Within ML-r²SCAN, Ba on GaN (10-10) is found to have an interface energy per unit area of 0.48 J/m2. A Li_i center in Cu2S in Pnma (in the growth that favours it most) was studied in ML-r2SCAN+rVV10 with HSE06 band edges (remark: further charges may be stable), where its formation energy ΔE_f with the Fermi level at the center of the bandgap equals 1.59 eV. melt-quenched amorphous yttrium silicon aluminum oxynitride (Si/(Y+Si+Al) = 0.48, Al/(Y+Si+Al) = 0.03, N/(N+O) = 0.4) was studied in ML-r²SCAN (remark: a learned potential made the glass), where its predicted band gap E_g including band-tail states equals 3.36 eV. CoMnO3 in R-3 was studied in ML-HSE06, where its optical dielectric constant equals 7.00. Within ML-r²SCAN, melt-quenched amorphous In0.23Sn0.05Sb0.19Te0.53 (remark: a learned potential made the glass) is found to have a static dielectric constant of 34.1. Within ML-r²SCAN, the Ni2InS4 (001) surface in Imma is found to have an E_ads(H) from r2SCAN of -0.35 eV. YF3 (101)/Zr2Se (010) was studied in ML-r2SCAN+rVV10 (remark: this method failed a lab check), where its work of separation per unit area equals 1.22 J/m2. Ce (111) deposited on VC (110) was studied in ML-r2SCAN+rVV10 (remark: this method failed a lab check), where its interface separation energy equals 4.49 J/m2. the TlInF4 (100) surface in Pbcm was studied in ML-r²SCAN, where its VBM depth below vacuum equals 6.63 eV. Within ML-r2SCAN+rVV10, YGeSbO5 in Pbca (remark: without LO-TO splitting) is found to have a highest-frequency Γ mode without LO–TO splitting of 864 cm-1. the Sc3O5 (010) surface in C2/c was studied in ML-r²SCAN, where its VBM depth below vacuum equals 5.50 eV. A N_S center in Sr2P2S6 in P2_1/c was studied in ML-r2SCAN with HSE06 band edges (remark: further charges may be stable), where its (0/-1) level relative to the valence band maximum equals 1.29 eV.